Approximate values from a learned model for materials that may not exist

a-Ga–Si–Te–S (18 at.% Ga, 9 at.% Si, 41 at.% Te and 32 at.% S) was studied in ML-r2SCAN+D3 (remark: a learned potential made the glass), where its formation energy per atom (ΔEf) equals -0.34 eV/atom.
Within ML-r2SCAN with HSE06 band edges, vanadium monoboride on zinc oxide (000-1) (remark: this method failed a lab check) is found to have an n-type barrier height of -0.14 eV.